{"formula": "Ru3Ir/amorphous Al2O3 interface, with 4.5 O/nm² at the interface", "xc": "ML-DFT (r2SCAN)", "remark": "a learned potential made the glass; this method failed a lab check", "effective work function (EWF) [eV]": 5.5}
{"formula": "Y32MnIn6Fe3Sb2", "sg": "P1", "xc": "ML-DFT (r2SCAN)", "plasma frequency ωp [eV]": 1.1}
{"formula": "In0.625Ga0.375P/In0.25Al0.75As on InP(001)", "xc": "ML-HSE06 + SOC", "remark": "this method failed a lab check", "conduction band offset Ec(second layer) − Ec(first layer) [eV]": 0.4}
{"formula": "Lu2Zr2O7 (101)", "sg": "#92", "case": "from the bulk band edges", "xc": "ML-hybrid DFT (HSE06)", "VBM depth below vacuum [eV]": 7.5}
{"formula": "Al0.6875In0.3125N/Ga0.5625Al0.4375N heterojunction grown on GaN(10−10)", "xc": "ML-HSE06 + SOC", "remark": "this method failed a lab check", "conduction band offset Ec(second layer) − Ec(first layer) [eV]": 0.6}
{"formula": "Li7HfH14Se7I9", "sg": "#2", "xc": "ML-hybrid DFT (HSE06)", "estimated band gap Eg [eV]": 3.2}
{"formula": "Ag3Au3In", "sg": "#176", "xc": "ML-DFT (r2SCAN)", "plasma frequency ωp [eV]": 6.8}
{"formula": "LaSb3Te6", "sg": "#166", "case": "Te-on-Sb antisite defect (Te_Sb), in the growth environment that most promotes this defect", "xc": "ML-r2SCAN+rVV10 with HSE06 band edges", "remark": "further charges may be stable", "formation energy for EF in the middle of the band gap [eV]": 0.8}
{"formula": "Sr4V2O7 (001)", "sg": "#14", "xc": "ML-r2SCAN+rVV10", "VBM depth below vacuum [eV]": 2.0}
{"formula": "ZnInAlTeSe3", "sg": "#1", "xc": "ML-hybrid DFT (HSE06)", "high-frequency dielectric constant": 6.5}
{"formula": "cadmium carbodiimide (011)", "sg": "#14", "xc": "ML-r2SCAN+rVV10", "specific surface energy [J m⁻²]": 0.6}
{"formula": "AgSr4Tl2Si2Cl3", "sg": "#166", "xc": "ML-r2SCAN+rVV10", "formation energy [eV/atom]": -1.4}
{"formula": "NbTeF", "sg": "P3m1", "xc": "ML-r2SCAN+rVV10", "CBM effective mass [m_e]": 1.1}
{"formula": "MgInAsSe", "sg": "#160", "xc": "ML-HSE06+D3", "formation energy [eV/atom]": -0.8}
{"formula": "LaGe on 6H-SiC(000-1)", "xc": "ML-r2SCAN with HSE06 band edges", "remark": "this method failed a lab check", "barrier height ΦBn [eV]": 2.0}
{"formula": "melt-quenched amorphous S61Sb14As13Se12", "xc": "ML-r2SCAN+rVV10", "remark": "a learned potential made the glass", "density (d) [g/cm3]": 3.4}
{"formula": "Zn2Be11S12", "sg": "#119", "xc": "ML-r2SCAN, quasi-harmonic to first order", "αV/3 at room temperature (r2SCAN) [ppm/K]": 8}
{"formula": "SrMg3Ga", "sg": "P21/m", "case": "(001) surface", "xc": "ML-DFT (r2SCAN)", "E_vac − EF [eV]": 3.0}
{"formula": "Li2Ba3O6", "sg": "#193", "xc": "ML-DFT (r2SCAN)", "bulk elastic modulus [GPa]": 67}
{"formula": "Ni3InSb3", "sg": "#29", "xc": "ML-r2SCAN+rVV10", "formation energy [eV/atom]": -0.2}
{"formula": "MgNiSnF6", "sg": "#149", "xc": "ML-DFT (r2SCAN)", "remark": "without LO-TO splitting", "highest phonon wavenumber at q = 0 (without LO–TO splitting) [cm^-1]": 461}
{"formula": "MgZnSe2", "sg": "#33", "case": "Zn-on-Se antisite defect (Zn_Se)", "xc": "ML-DD-RSH-CAM", "remark": "further charges may be stable", "charge-state transition level (−/0) referenced to the VBM [eV]": 3.4}
{"formula": "Bi0.5Y0.5InO3/Sr0.5Ca0.5Zr0.75Ti0.25O3 heterojunction grown on LaGa0.5Sc0.5O3(001)", "xc": "an ML model of a dielectric-dependent hybrid + SOC", "remark": "this method failed a lab check", "conduction band offset Ec(second layer) − Ec(first layer) [eV]": -0.5}
{"formula": "KCo5S8", "sg": "#12", "case": "S-on-K antisite defect (S_K), in the growth environment that most promotes this defect", "xc": "ML-r2SCAN+rVV10 with HSE06 band edges", "remark": "further charges may be stable", "formation energy for EF in the middle of the band gap [eV]": 1.6}